ML-r²SCAN with spin–orbit coupling gives Sc7Ga(AsO4)8 (P-4m2, tetragonal) a conduction spin splitting coefficient α of 0.0091 eV Å.
ML-r²SCAN with spin–orbit coupling predicts that Ba2(SeO4)F2 (C2/c, monoclinic) has a conduction spin splitting coefficient α of 0.0000 eV Å.